Calculated results with some random noise added

Calculations on the silicon–oxygen complex (Si_La–O_i) in hexagonal La2O3 (P-3m1) with approximate HSE06 hybrid DFT (remark: the host may rearrange around Si_La–O_i(-3)) yield a transition level above valence band (-1/-3) of 5.42 eV.

Calculations on Ga on Al's site next to interstitial H in theta-Al2O3 (C2/m) with approximate HSE06 hybrid DFT yield a transition level above valence band (+1/-1) of 4.31 eV.